# Neural-network predictions for materials that may not exist (not simulated directly)

Compound & Symmetry & Case & Functional & Energy to exchange two nearby atoms [eV] \\
\hline
CoO$_7$Ra$_2$Si$_2$ & P-42$_1$m & Co/Si site exchange, charge: 0 & ML-r2SCAN+U & 2.39 \\
B$_3$Fe$_4$Mn & I4/mcm & B/Mn site exchange, charge: 0 & ML-r²SCAN & 2.92 \\
Co$_2$IrLa$_3$ & P4/mmm & Co/Ir site exchange, charge: 0 & ML-r²SCAN & -0.11 \\
B$_4$Cu$_2$Mo & Immm & Cu/Mo site exchange, charge: 0 & ML-r²SCAN & 2.19 \\
GdYO3 & Pnma & Gd and Y on each other's sites, charge: 0 & ML-r2SCAN+U & 0.27 \\
Al$_3$Ni$_8$Ti$_5$ & Pm-3m & Ti/Ni site exchange, charge: 0 & ML-r²SCAN & 1.20 \\
As$_2$Co$_2$NbSb$_3$Te & Cmmm & As/Te site exchange, charge: 0 & ML-r²SCAN & 0.23 \\
Li2CoGa & F-43m & Li and Co on each other's sites, charge: 0 & ML-r²SCAN & 0.14 \\
CaPd$_2$Zn & R-3m & Zn/Ca site exchange, charge: 0 & ML-r²SCAN & 1.59 \\
Ge$_3$Mn$_5$Ta$_{10}$ & P6$_3$mc & Ta/Ge site exchange, charge: 0 & ML-r²SCAN & 1.10 \\
ScIr3B3 & P63/m & Sc and B on each other's sites, charge: 0 & ML-r²SCAN & 3.75 \\
HfCo3Al2 & P4/mmm & Al and Co on each other's sites, charge: 0 & ML-r²SCAN & 1.50 \\
CrIrMnV & F-43m & Ir/Cr site exchange, charge: 0 & ML-r²SCAN & 0.25 \\
LaCaS2Ga2 & P-3m1 & La and Ca on each other's sites, charge: 0 & ML-r²SCAN & 0.06 \\
TiZn & P4/nmm & Zn and Ti on each other's sites, charge: 0 & ML-r²SCAN & 1.44 \\
LaRh$_2$ & Fd-3m & Rh/La site exchange, charge: 0 & ML-r²SCAN & 3.84 \\